Q: What does ML-r2SCAN + spin-orbit coupling give for C6H18Cl4Se2Pd (P-1)?
A: The conduction spin splitting is 0.0 meV.

Q: What does ML-DFT (r2SCAN) give for CaCo4As2 (P42/mnm, no. 136)?
A: The resistivity times mean free path is 19.0 ×10⁻¹⁶ Ω m².

Q: What does ML-DFT (r2SCAN) give for CoOs2Pd (R-3m, no. 166)?
A: The spin polarisation of current is -1 %.

Q: What does ML-r2SCAN+rVV10 give for Y2Cu3Bi4P3I3 (P1, no. 1)?
A: The volume is 27.8 Å³/atom.

Task: estimate the ML-DFT (r2SCAN) result for Am2UTi3GaN8 (P2/m, no. 10).
Answer: density 9.4 g/cm³

Task: estimate the ML-r2SCAN+rVV10 result for amorphous yttrium zirconium hafnium oxide (Zr/(Y+Zr+Hf) = 0.33, Hf/(Y+Zr+Hf) = 0.18) (remark: a learned potential made the glass).
Answer: mean coordination of the cations 6.43

Task: estimate the ML-r2SCAN+rVV10 with HSE06 band edges result for the orthorhombic Mg2SiO4(100)/orthorhombic AlInN2(100) [wurtzite (11-20)] heterojunction.
Answer: conduction offset (film less substrate) 1.92 eV

Task: estimate the ML-DFT (r2SCAN) result for SrGaSi4 (P6/mmm, no. 191).
Answer: states at the Fermi level 0.299 per eV per atom

Task: estimate the ML-DFT (r2SCAN) result for SrSeO4 (Pnma, no. 62).
Answer: r2SCAN gap without the coupling 4.68 eV

Task: estimate the ML-DFT (r2SCAN) result for W4Ni2C (Fd-3m).
Answer: volume 12.7 Å³/atom

Q: What does ML-r2SCAN+U shifted to the HSE06 gap give for Sr2ZrMgO6 (P21/c, no. 14)?
A: The birefringence at long wavelengths is 0.208.

Task: estimate the ML-r2SCAN+rVV10 shifted to the HSE06 gap result for C13H15NO3 (P-1, no. 2).
Answer: refractive index at long wavelengths 1.75